## Mg4 Rh2 Si3 Ta1 (space group P2₁, No. 4)
ML-r²SCAN results
reflectance at a wavelength of 633 nm: 51.6 %

## Al3 Ba1 Zn1 (space group I4̄m2, No. 119)
ML-r²SCAN results
reflectance at a wavelength of 633 nm: 56.5 %

## InMo₆S₈ Chevrel phase
ML-r²SCAN results
reflectance at a wavelength of 633 nm: 42.7 %

## As3 La3 Pt8 (space group Immm, No. 71)
ML-r²SCAN results
reflectance at a wavelength of 633 nm: 49.9 %

## Au5 Mg2 Pt1 (space group Pbam, No. 55)
ML-r²SCAN results
reflectance at a wavelength of 633 nm: 68.6 %

## Ge12 Ni19 (space group C2, No. 5)
ML-r²SCAN results
reflectance at a wavelength of 633 nm: 55.8 %

## Bi4 Fe2 Ta6 Zn3 (space group P4/mmm, No. 123)
ML-r²SCAN results
reflectance at a wavelength of 633 nm: 54.2 %

## Ga2 Pd2 V3 (space group C2/m, No. 12)
ML-r²SCAN results
reflectance at a wavelength of 633 nm: 55.2 %